These calculated values have been blurred a little, so none is exact.

The E_rel (Ge site, Si0.5Ge0.5 interior, main interface site = 0) that approximate r²SCAN assigns to the copper interstitial defect at the interface formed by Si0.5Ge0.5 on the (111) face of silicon (at a coverage of 1.95 × 10¹⁴ atoms cm⁻²) (remark: another sort of site lies lower; the alloy is an ordered stand-in) is about 0.03 eV.
Evaluating the E_rel (Ga site, In0.25Ga0.75N interior, main interface site = 0) for B in place of Ga or In at the interface of In0.25Ga0.75N on GaN(0001) (2.85×10¹⁴ per cm²) with approximate HSE gives 0.1 eV.
The value we adopt for the approximate HSE total energy with the impurity replacing Ge in the first atomic layer of Ge minus that with it at the main interface site of Cl in an interfacial interstitial site of the Ge-on-Si(111) heterostructure (at a coverage of 1.95 × 10¹⁴ atoms cm⁻²) (remark: another sort of site lies lower) is about -0.5 eV.
According to approximate HSE, the interstitial energy in the GaAs interior with respect to the main interface site for interstitial H at the Al0.5Ga0.5As/GaAs(001) interface (at a coverage of 1.56 × 10¹⁴ atoms cm⁻²) equals -0.01 eV.
Approximate r²SCAN puts the site energy w.r.t. the main interface site (substitutional, bulk-like Ge) for indium replacing germanium or silicon at the interface between the Ge layer and the Si0.25Ge0.75(001) substrate (at a coverage of 1.59 × 10¹⁴ atoms cm⁻²) (remark: the alloy is an ordered stand-in) at 0.0 eV.
The total energy with the impurity replacing Si in the first atomic layer of Si minus that with it at the main interface site obtained with approximate HSE for Pb substituting for Si at the interface between GaP and the Si(001) substrate (at a coverage of 1.69 × 10¹⁴ atoms cm⁻²) is -0.01 eV.
The predicted E_rel (Si site, Si0.5Ge0.5 interior, main interface site = 0) for Zn in place of Ge or Si at the interface of Si0.5Ge0.5 on Ge(001) (1.55×10¹⁴ per cm²) (remark: the alloy is an ordered stand-in), using approximate r²SCAN, is 0.4 eV.
